Machine-learning estimates, not calculations

[ML-estimated r²SCAN+rVV10] Pt(100) [Fm-3m] grown on MgSiAs2(101) [I-42d] (remark: this method failed a lab check: work of separation): work of separation (WoS) = 3.12 J m⁻²
[ML-estimated r²SCAN+rVV10] Ru4Si3(001) [Pnma] grown on SrZn2P2(0001) [P-3m1] (remark: this method failed a lab check: work of separation): work of separation (WoS) = 1.92 J m⁻²
[ML-estimated r²SCAN+rVV10] ZrMo2(110) [Fd-3m] grown on Nb2AlC(0001) [P6_3/mmc]: work of separation (WoS) = 4.54 J m⁻²
[ML-estimated r²SCAN+rVV10] RuAl(110) [Pm-3m] grown on GdTaO4(001) [P2/c] (remark: this method failed a lab check: work of separation): work of separation (WoS) = 1.29 J m⁻²
[ML-estimated r²SCAN+rVV10] TaB2(10-12) [P6/mmm] grown on ZnTe(110) [F-43m] (remark: this method failed a lab check: work of separation): work of separation (WoS) = 1.54 J m⁻²
[ML-estimated r²SCAN+rVV10] Re(0001) [P6_3/mmc] grown on CoSn(20-21) [P6/mmm]: work of separation (WoS) = 3.64 J m⁻²
[ML-estimated r²SCAN+rVV10] Pm-3m YMg(100) on Fd-3m ZnCr2O4(100) (remark: this method failed a lab check: work of separation): work of separation (WoS) = 4.05 J m⁻²
[ML-estimated r²SCAN+rVV10] P41212 SiO2(100) on R-3c AlF3(10-14): work of separation (WoS) = 2.54 J m⁻²
[ML-estimated r²SCAN+rVV10] W(100) [Pm-3n] grown on YP(100) [Fm-3m]: work of separation (WoS) = 2.74 J m⁻²
[ML-estimated r²SCAN+rVV10] BaBr2(100) [Pnma] grown on KHgF3(100) [Pm-3m]: work of separation (WoS) = 1.06 J m⁻²
[ML-estimated r²SCAN+rVV10] CuSbS2(001) [Pnma] grown on Ba2ZnO3(001) [C2/c]: work of separation (WoS) = 0.83 J m⁻²
[ML-estimated r²SCAN+rVV10] InTe(100) [Fm-3m] grown on ScNiSb(100) [F-43m] (remark: this method failed a lab check: work of separation): work of separation (WoS) = 1.64 J m⁻²
[ML-estimated r²SCAN+rVV10] Pnna SnWO4(010) on P63mc AlN(11-20): work of separation (WoS) = 1.05 J m⁻²
[ML-estimated r²SCAN+rVV10] VNi3(101) [I4/mmm] grown on NaYS2(0001) [R-3m] (remark: this method failed a lab check: work of separation): work of separation (WoS) = 0.78 J m⁻²
[ML-estimated r²SCAN+rVV10] Ir3Si4(100) [Pnma] grown on Ti3AlC(100) [Pm-3m]: work of separation (WoS) = 3.23 J m⁻²
[ML-estimated r²SCAN+rVV10] GeO2(100) [P4_2/mnm] grown on Sb2Te2Se(0001) [R-3m]: work of separation (WoS) = 0.25 J m⁻²
[ML-estimated r²SCAN+rVV10] SrSn2As2(0001) [R-3m] grown on As2S3(010) [P2_1/c] (remark: this method failed a lab check: work of separation): work of separation (WoS) = 0.32 J m⁻²
[ML-estimated r²SCAN+rVV10] MgCu2(110) [Fd-3m] grown on Ti(10-10) [P6_3/mmc]: work of separation (WoS) = 3.57 J m⁻²
[ML-estimated r²SCAN+rVV10] SmRh(110) [Pm-3m] grown on BaNbO3(110) [Pm-3m]: work of separation (WoS) = 1.98 J m⁻²
[ML-estimated r²SCAN+rVV10] I4/mmm Pa(110) on Pm-3m ScRh3(111): work of separation (WoS) = 4.97 J m⁻²
[ML-estimated r²SCAN+rVV10] MoO2(100) [P2_1/c] grown on Pd3Sn(111) [Pm-3m]: work of separation (WoS) = 1.4 J m⁻²
[ML-estimated r²SCAN+rVV10] TbMg(100) [Pm-3m] grown on K2HgO2(001) [I4/mmm] (remark: this method failed a lab check: work of separation): work of separation (WoS) = 2.14 J m⁻²
[ML-estimated r²SCAN+rVV10] P6/mmm NdGa2(0001) on Pmmm KAuO2(001) (remark: this method failed a lab check: work of separation): work of separation (WoS) = 0.5 J m⁻²
[ML-estimated r²SCAN+rVV10] Ni3Sn4(001) [C2/m] grown on TbMg(100) [Pm-3m]: work of separation (WoS) = 2.78 J m⁻²
[ML-estimated r²SCAN+rVV10] P63/mmc Zr2InN(0001) on Pmmn CuTe(001): work of separation (WoS) = 2.39 J m⁻²
[ML-estimated r²SCAN+rVV10] Zr(0001) in contact with W-terminated CuAl2-structured W2B(001) (remark: this method has passed no lab check, and failed one on pairs that react): interfacial cleavage energy = 5.02 J m⁻²
[ML-estimated r²SCAN+rVV10] Ti(0001) in contact with BN(0001) (layered boron nitride type) (remark: this method failed its lab check): interfacial cleavage energy = 0.76 J m⁻²
[ML-estimated r²SCAN+rVV10] Zr5Al3C(10-11) [P6_3/mcm] grown on Ir(111) [Fm-3m]: work of separation (WoS) = 4.67 J m⁻²
[ML-estimated r²SCAN+rVV10] P6222 TaGe2(0001) on Pnma MgB4(100) (remark: this method failed a lab check: work of separation): work of separation (WoS) = 1.92 J m⁻²
[ML-estimated r²SCAN+rVV10] P63/mcm Sc5Ge3(10-10) on Pnma BiCuS2(001) (remark: this method failed a lab check: work of separation): work of separation (WoS) = 3.12 J m⁻²
[ML-estimated r²SCAN+rVV10] PbTi3O7(001) [P2_1/m] grown on ZnS(0001)B [P6_3mc]: work of separation (WoS) = 0.67 J m⁻²
[ML-estimated r²SCAN+rVV10] GaPO4(0001) [P3_121] grown on SiO2(101) [I-42d]: work of separation (WoS) = 2.96 J m⁻²